ML estimates (not calculations).

ML-PBEsol run on Sr2Nb2O7 (space group Imma) finished: predicted least direct gap = 2.56 eV
ML-r²SCANh run on Na5Bi2Ti4Nb3O7F28 (space group P1) finished: predicted least direct gap = 4.91 eV
ML-HSE06 run on CdNbB2O6 (space group P1, triclinic) finished: predicted least direct gap = 1.95 eV
ML-r2SCAN run on BiIn2ReO8 (space group Cmmm) finished: predicted least direct gap = 0.62 eV